Estimated by a model fitted to DFT

formula; theory; remark; work of separation [J/m²]
cubic rubidium hexachloroplatinate (111)/rhombohedral Ba3Nb2O8(0001); ML-predicted r2SCAN+rVV10; -; 0.36
orthorhombic Pd7Se4(010)/tetragonal thallium monoselenide (100); ML-predicted r2SCAN+rVV10; this method failed a lab check: work of separation; 1.06
cubic HoTl(100)/tetragonal yttrium disilicide (101); ML-predicted r2SCAN+rVV10; -; 2.66
Pnma Co2Si(101) on P63/mmc Os(0001); ML-predicted r2SCAN+rVV10; -; 5.27
hexagonal tantalum disilicide (0001)/trigonal ditantalum nitride (10-10); ML-predicted r2SCAN+rVV10; -; 4.25
orthorhombic divanadium carbide (110)/orthorhombic tantalum monoboride (010); ML-predicted r2SCAN+rVV10; -; 5.34
hexagonal BaAgSb(11-20)/trigonal CaMg2Bi2(0001); ML-predicted r2SCAN+rVV10; -; 0.92
hexagonal magnesium diboride (10-10)/trigonal Li2CeP2(0001); ML-predicted r2SCAN+rVV10; this method failed a lab check: work of separation; 2.02
Pm-3m HoTl(110) on Fd-3m ZrW2(100); ML-predicted r2SCAN+rVV10; -; 3.38
trigonal titanium ditelluride (0001)/hexagonal potassium antimonide (0001); ML-predicted r2SCAN+rVV10; this method failed a lab check: work of separation; 0.53
trigonal germanium dioxide (10-10)/cubic yttrium nitride (100); ML-predicted r2SCAN+rVV10; -; 2
B-terminated titanium diboride (0001) covered by gold(001); ML-predicted r2SCAN+rVV10; this method has passed no lab check, and failed one on pairs that react; 2.94
nickel monosilicide (111) covered by strontium(111); ML-predicted r2SCAN+rVV10; this method has passed no lab check, and failed one on pairs that react; 2
orthorhombic chrome carbide (001)/tetragonal silver zinc tin sulfide (001); ML-predicted r2SCAN+rVV10; this method failed a lab check: work of separation; 2.72
hexagonal AuSn(10-11)/cubic niobium(111); ML-predicted r2SCAN+rVV10; -; 3.41
rhombohedral PtCoO2(11-20)/orthorhombic ruthenium diantimonide (101); ML-predicted r2SCAN+rVV10; this method failed a lab check: work of separation; 1.9